Nb2NiSeS4 (#63) by ML-r2SCAN+rVV10 => 400–700 nm absorption cross section per volume of a sphere in water in the small-particle limit 13.2 μm²/μm³
CaLaHgGe (#216) by ML-r²SCAN => energy of the lowest-lying plasmon 11.5 eV
rock salt-structured HfC(001)–Na(110) interface by ML-r2SCAN+rVV10 (remark: this method failed a lab check) => work of adhesion (capped at twice the metal surface energy) 0.54 J m⁻²
Mg6Zn18Ga10Pd2Rh11 (#156) by ML-r²SCAN => maximum plasma frequency 5.29 eV
Ag2PtMoO6 (#163) by ML-r2SCAN shifted to the HSE06 gap => ordinary index no at 589 nm (E ⊥ c) 3.43
Rb3TlAc4Te8 (#166), point defect Va_Tl^{0} by ML-r2SCAN+rVV10 => change in net magnetic moment per vacancy 0.013 μB
CsNa2FeNiCl7 (#1) by ML-r2SCAN+U => amorphous limit of the lattice thermal conductivity 0.449 W/(m·K)
Pt3Al5 (#15), point defect Va_Pt^{0} by ML-r²SCAN => change in net magnetic moment per vacancy 0.001 μB
SnV2O5 (#15) by ML-r2SCAN+U => volumetric mass density 5.61 g/cm^3
InZr2N3 (P21/m) by ML-r²SCAN => first-order pressure coefficient of the electronic gap -56 meV/GPa
CuRe2 (#194) by ML-r²SCAN => hyperbolic bandwidth 0.000 eV
orthorhombic CaSnO3, point defect Br_O, growth conditions giving the lowest defect formation energy by ML-r2SCAN with HSE06 band edges (remark: further charges may be stable) => defect formation energy at the valence band maximum (q = +1) 0.04 eV